Surrogate-model predictions

ML-predicted HSE06 hybrid DFT run on wurtzite BeO in P63mc, F on O's site next to N on O's site (remark: shallow levels aren't counted) finished: E_CBM - E(2-/0) = 1.14 eV
surrogate HSE06 hybrid DFT run on theta-alumina, iodine substitutional on oxygen paired with a calcium substitutional on aluminum (IO–CaAl) (remark: shallow levels aren't counted) finished: E_CBM - E(+/2+) = 5.94 eV
surrogate HSE06 hybrid DFT run on gallium nitride, interstitial sodium paired with interstitial copper (Na_{i}–Cu_{i}) (remark: shallow levels aren't counted) finished: E_CBM - E(0/2+) = 0.59 eV
ML-predicted HSE06 hybrid DFT run on bixbyite indium oxide in Ia-3, #206, tellurium substitutional on oxygen paired with a fluorine substitutional on oxygen (TeO–FO) (remark: shallow levels aren't counted) finished: E_CBM - E(5+/7+) = 2.22 eV
ML-HSE06 hybrid DFT run on carbon in Fd-3m, #227, oxygen substitutional paired with an indium substitutional (OC–InC) (remark: shallow levels aren't counted) finished: E_CBM - E(2-/-) = 0.47 eV
ML-estimated HSE06 hybrid DFT run on wurtzite AlN in P63mc, O on N's site next to interstitial Li (remark: shallow levels aren't counted) finished: E_CBM - E(0/2+) = 1.5 eV
estimated HSE06 hybrid DFT run on beta-gallium oxide in C2/m, #12, oxygen self-interstitial paired with a barium substitutional on gallium (O_{i}–Ba_{Ga}) (remark: shallow levels aren't counted) finished: E_CBM - E(0/+) = 3.09 eV
ML-estimated HSE06 hybrid DFT run on β-silicon nitride, calcium substitutional on silicon paired with a beryllium substitutional on silicon (CaSi–BeSi) (remark: shallow levels aren't counted) finished: E_CBM - E(0/+) = 5.47 eV
ML-predicted HSE06 hybrid DFT run on silicon, interstitial fluorine paired with interstitial copper (F_{i}–Cu_{i}) (remark: shallow levels aren't counted) finished: E_CBM - E(0/2+) = 0.87 eV
ML-predicted HSE06 hybrid DFT run on hafnium oxide in Pca21, #29, titanium substitutional on hafnium paired with a niobium substitutional on hafnium (TiHf–NbHf) (remark: shallow levels aren't counted) finished: E_CBM - E(0/+) = 2.5 eV
estimated HSE06 hybrid DFT run on 3C-silicon carbide in F-43m, #216, interstitial iron paired with a germanium substitutional on silicon (Fe_{i}–Ge_{Si}) (remark: shallow levels aren't counted) finished: E_CBM - E(+/2+) = 1.82 eV
ML-HSE06 hybrid DFT run on HZO in Pc, #7, tungsten substitutional on hafnium paired with a beryllium substitutional on zirconium (WHf–BeZr), modeled as an ordered alloy (remark: shallow levels aren't counted) finished: E_CBM - E(6-/5-) = 0.06 eV
surrogate HSE06 hybrid DFT run on monoclinic ZrO2 in P21/c, Li on Zr's site next to Li on Zr's site (remark: shallow levels aren't counted) finished: E_CBM - E(2-/-) = 3.91 eV